Approximate values: calculated results with some random noise added.

For the junction between Hg0.0625Zn0.9375S0.875Se0.125 and HgZnS (Hg fraction 0.125) grown on ZnS(001), approximate HSE06 with spin–orbit coupling gives the electron barrier from the first layer into the second as -0.2 eV.
If you need the electron barrier from the first layer into the second for Al0.3125Ga0.6875As/In0.375Ga0.625P on Al0.3125Ga0.6875As(001), approximate HSE06 with spin–orbit coupling gives about -0.10 eV.
The approximate HSE06 with spin–orbit coupling number for the electron barrier from the first layer into the second of the junction between AlGaSb (Al fraction 0.125) and InAs grown on InAs(110) is about -1.1 eV.
For the junction between GaPSb (Sb fraction 0.6875) and AlPSb (Sb fraction 0.5625) grown on InP(001), approximate HSE06 with spin–orbit coupling gives the electron barrier from the first layer into the second as about 0.28 eV.
For the junction between Hg0.625Mg0.375S0.5Te0.5 and MgSTe (Te fraction 0.4375) grown on GaSb(001), the electron barrier from the first layer into the second at the approximate HSE06 with spin–orbit coupling level of theory is 1.37 eV.
In approximate dielectric-dependent hybrid with spin–orbit coupling, the electron barrier from the first layer into the second associated with the junction between β-(Al0.25Ga0.75)2O3 and β-(Al0.375Ga0.625)2O3 grown on β-Al0.5Ga1.5O3(001) is about 0.10 eV.
We consider the junction between ZnS0.0625Se0.875Te0.0625 and ZnSe grown on GaAs(001), for which the approximate HSE06 with spin–orbit coupling electron barrier from the first layer into the second is -0.02 eV.
Going by approximate HSE06 with spin–orbit coupling, the electron barrier from the first layer into the second for the junction between CdMgS (Cd fraction 0.0625) and CdSe grown on InP(001) should be about -1.50 eV.
Entry for the junction between InP and InAs grown on InP(001): approximate HSE06 with spin–orbit coupling electron barrier from the first layer into the second = -0.8 eV.
Approximate HSE06 with spin–orbit coupling puts the electron barrier from the first layer into the second for the junction between GaAs and In0.1875Ga0.8125As0.75P0.25 grown on GaAs(001) at about -0.21 eV.
The table lists the approximate HSE06 with spin–orbit coupling electron barrier from the first layer into the second for the junction between InAs and AlGaSb (Al fraction 0.5625) grown on InAs0.8125Sb0.1875(001) as 1.29 eV.
Turning to the junction between AlAsP (P fraction 0.125) and GaAsP (P fraction 0.1875) grown on GaAs(001), the approximate HSE06 with spin–orbit coupling electron barrier from the first layer into the second amounts to about -0.09 eV.
Going by approximate HSE06 with spin–orbit coupling, the electron barrier from the first layer into the second for the junction between Zn0.25Cd0.75S0.875Se0.125 and Hg0.4375Mg0.5625S0.8125Se0.1875 grown on Hg0.3125Cd0.6875S(001) should be 0.4 eV.
We consider In0.3125Ga0.6875Sb/InAs0.5625Sb0.4375 on InAs0.5625Sb0.4375(001) (remark: a layer has next to no gap), for which the approximate HSE06 with spin–orbit coupling electron barrier from the first layer into the second is about -0.55 eV.
